# Surrogate-model predictions for real and hypothetical materials (not simulated directly)

a V2C/GaP(110) stack was studied in ML-r2SCAN with HSE06 band edges (remark: this method failed a lab check), where its electron injection barrier equals 1.1 eV.

Within ML-r2SCAN with HSE06's shift, amorphous HfAlScLiOxNy (Hf:Al:Sc:Li = 36:28:25:11, O:N = 55:45) (remark: a learned potential made the glass; this method failed a lab check) is found to have an estimated optical band gap E_g from the Tauc plot of 3.7 eV.

Within ML-HSE06 hybrid DFT, Br vacancy in KBrF2 (I4/mcm) (remark: further charges may be stable) is found to have a (0/+1) defect level above the top of the valence band of 1.5 eV.

Within ML-r2SCAN+rVV10, ZrGeP2O7F4 (#4) (T = 300 K) is found to have a phonon thermal conductivity of the isotopically pure crystal of 2.3 W m⁻¹ K⁻¹.

amorphous In0.46Sn0.26Ga0.16W0.12O1.81 was studied in ML-r2SCAN+rVV10 (remark: a learned potential made the glass), where its density equals 6.6 g/cm^3.

monolayer Bi2Se3 on Au(110) was studied in ML-r2SCAN+rVV10 with HSE06 band edges (remark: this method failed a lab check), where its electron injection barrier equals -0.8 eV.

a Mo2C/GaN(000-1) stack was studied in ML-r2SCAN with HSE06 band edges (remark: this method failed a lab check), where its electron injection barrier equals 1.2 eV.

intermetallic YRh5Sn2 (#71) was studied in ML-r2SCAN, quasi-harmonic to first order, where its average linear CTE at 300 K (r2SCAN) equals 10 ppm/°C.

PtN2O7 (#2) was studied in ML-r2SCAN meta-GGA, where its bulk modulus equals 24 GPa.

amorphous Si79La21 oxynitride with 5% N was studied in ML-r2SCAN with HSE06's shift (remark: a learned potential made the glass; this method failed a lab check), where its estimated optical band gap E_g from the Tauc plot equals 6.1 eV.

ScDy3Sb6Te15 (#56) was studied in ML-r2SCAN+rVV10 (remark: 4f levels left out), where its estimated E_g equals 0.7 eV.

The tantalum–aluminum anti-site defect pair in intermetallic TaAl (#227) (charge: 0) was studied in ML-r2SCAN meta-GGA, where its E_f (close antisite pair) equals 1.6 eV.

Within ML-HSE06 on a learned potential's paths, O vacancy (Va(O)) diffusion in Hg2OS (#14) (ion charge: -2, path: the easiest) is found to have a migration energy of 0.9 eV.

an amorphous SiO2/HfO2 stack with an oxide layer whose cations are 50% thorium and 50% beryllium was studied in ML-r2SCAN meta-GGA (remark: a learned potential made the glass; this method failed a lab check; the HfO2 is largely crystalline), where its gate threshold voltage shift equals -0.22 V.

Y4Mg2Co3Sn2 (P63mc) was studied in ML-r2SCAN meta-GGA, where its bulk modulus equals 68 GPa.

amorphous HfLuAlOxNy (Hf:Lu:Al = 80:14:6, O:N = 50:50) was studied in ML-r2SCAN with HSE06's shift (remark: a learned potential made the glass; this method failed a lab check), where its estimated optical band gap E_g from the Tauc plot equals 3.3 eV.

Within ML-r2SCAN with HSE06 band edges, a ScAl3/Si(100) stack (remark: this method failed a lab check) is found to have an electron injection barrier of 0.2 eV.

Within ML-r2SCAN+rVV10, a-Bi₂O₃–La₂O₃ (56 mol% Bi₂O₃, 44 mol% La₂O₃) (remark: a learned potential made the glass) is found to have a density of 7.3 g/cm^3.

Within ML-r2SCAN meta-GGA, amorphous Si0.62La0.23Sc0.15O1.81 (remark: a learned potential made the glass) is found to have a formation energy of -3.2 eV atom⁻¹.

amorphous W0.52Ti0.48O2.52 was studied in ML-r2SCAN with HSE06's shift (remark: a learned potential made the glass; this method failed a lab check), where its estimated optical band gap E_g from the Tauc plot equals 4.0 eV.

Within ML-r2SCAN meta-GGA, intermetallic Ho3ZnBi5 (#166) is found to have a G of 20 GPa.

TiMg4SiO8 (#216) was studied in ML-r2SCAN meta-GGA, where its estimated E_g equals 4.7 eV.

Cs2BO2(OH) (Pnma) was studied in ML-HSE06 hybrid DFT, where its ε_∞ equals 2.5.

Within ML-r2SCAN meta-GGA, Ba3AgTl4O12 (Im-3) is found to have a formation enthalpy of -1.3 eV atom⁻¹.

Within ML-HSE06 hybrid DFT, a La antisite on the Dy site in lanthanum dysprosium sulfide LaDy3S6 (#11) (remark: further charges may be stable; 4f levels left out) is found to have a (0/+1) defect level above the top of the valence band of 0.0 eV.

Ca(111) on LiAlO2(100) (γ-LiAlO2 structure) was studied in ML-r2SCAN+rVV10 (remark: this method failed a lab check), where its W_sep equals 0.6 J/m^2.

Within ML-r2SCAN with HSE06 band edges, a Re3B/AlP(001) stack (remark: this method failed a lab check) is found to have an electron injection barrier of 0.7 eV.

Within an ML model of a dielectric-dependent hybrid with spin–orbit coupling, the Y0.5Bi0.5ScO3/K0.5Na0.5TaO3 heterojunction, pseudomorphic on PbTiO3(001) (remark: this method failed a lab check) is found to have a conduction band discontinuity ΔE_c (positive if higher in K0.5Na0.5TaO3) of -1.3 eV.

intermetallic Y2ScCu3 (#123) was studied in ML-r2SCAN meta-GGA, where its bulk modulus equals 81 GPa.

Within ML-r2SCAN+rVV10, bilayer Nb2AuTe6 (remark: this method failed a lab check) is found to have a work of separation W_sep of 0.37 J/m^2.

Within ML-r2SCAN+rVV10, GaInTeO6 (#150) is found to have a G of 83 GPa.

Within ML-r2SCAN with HSE06's shift, amorphous SiHfAlOxNy (Si:Hf:Al = 48:37:15, O:N = 81:19) (remark: a learned potential made the glass; this method failed a lab check) is found to have an estimated optical band gap E_g from the Tauc plot of 4.7 eV.